Please note that all values here are machine-learned estimates of the indicated method's results, not actual calculations or measurements. Some random noise has been added.

Entry for Rh(111) on β-YF3-type YF3(010) with C at 0.20 monolayer coverage between them (remark: this method failed a lab check: a work of adhesion's change between two substrates): estimated r2SCAN+rVV10 relaxed film-substrate work of separation = 0.3 J/m².
The neutral-pair binding energy (positive when the pair is more stable than its separate neutral parts) for the N interstitial and one F atom in an interstitial position in adjacent positions in the Ge (Fd-3m) lattice, according to estimated HSE06, is 2.37 eV.
According to estimated r2SCAN, the segregation energy (best interface site versus semiconductor bulk, negative values favour pile-up) for one As atom in place of a host Si atom sitting between the Fe3Si film and the Si(111) surface (remark: an idealized interface) equals -0.8 eV.
Estimated r2SCAN+rVV10 | the Sb(0001)/tugarinovite-type MoO2(010) boundary decorated with B at a dose of 1.9e14 cm^-2 (remark: this method has passed no lab check, and failed one on pairs that react) | relaxed adhesion energy (work per area to split the interface, minimized over which surface keeps the impurity) | about 0.33 J/m2
Estimated r2SCAN+rVV10 work of separation after relaxation for PtSi(111) (MnP structure) covered first with H at 0.83 monolayer coverage and then with W(110) (remark: this method has passed no lab check, and failed one on pairs that react): 2.2 J/m2.
Using estimated HSE06, we find that the defect binding energy (pair and separate parts all uncharged, positive means bound) for the Zn interstitial in the first coordination shell of the Sc interstitial in SiGe, ordered as zinc blende (the real alloy is random) is 1.1 eV.
The estimated r2SCAN result for the interfacial dopant segregation energy of one C atom in an interstitial position at the junction of Sr and Si(111) (remark: an idealized interface) is about -1.7 eV.
The pair stabilization energy (energy saved by combining two neutral defects into a neutral complex) that estimated HSE06 assigns to the 1NN complex of substitutional Be on the Ge site with the Au-on-Ge substitution in germanium is about 0.5 eV.
For the neutral-pair binding energy (positive when the pair is more stable than its separate neutral parts) of an extra F atom between lattice sites in the first coordination shell of one Fe atom in an interstitial position in Al2O3 (C2/m), estimated HSE06 yields 4.90 eV.
Here the relaxed film-substrate work of separation for Pt(111) on B-ended TiB2(0001) (aluminium diboride structure) with 3.6e14 atoms/cm² of H trapped beneath the film (remark: this method has passed no lab check, and failed one on pairs that react) is given by estimated r2SCAN+rVV10 as 3.23 J/m2.
Applied to Co occupying one Si site and substitutional Cd in adjacent positions in the Si lattice (remark: all defects neutral), estimated HSE06 gives the pairwise binding energy as 0.3 eV.
At the estimated HSE06 level, the pair binding energy (neutral charge states, negative if unbound) for a pair of adjacent defects in GaAs (F-43m) comprising the Na interstitial and the F interstitial is 1.4 eV.
The table lists the estimated r2SCAN bulk-to-interface segregation energy for the Y5Si3/Ge(001) interface with substitutional B (remark: an idealized interface) as -0.59 eV.
For a layer of Sb(0001) on a substrate of TiSi2(001) (C54 structure) with 3.6 atoms of O per square nanometre sandwiched between them (remark: not checked against measurements), the relaxed separation work at the estimated r2SCAN level of theory is about 0.54 J/m2.
For a system consisting of S substituting for Si with the Be-on-Si substitution as its nearest neighbour in SiGe, ordered as zinc blende (the real alloy is random), the estimated HSE06 neutral-pair binding energy is 2.17 eV.
According to estimated HSE06, the neutral complex binding energy for the nearest-neighbour pair of the Zn_i defect and C substituting for Si in SiGe (F-43m) equals 0.8 eV.
The estimated HSE06 interstitial-to-cluster binding energy for the complex formed when an interstitial Nb atom joins the vacancy-dopant cluster NV in Si (Fd-3m) (remark: all defects neutral) is about 3.15 eV.
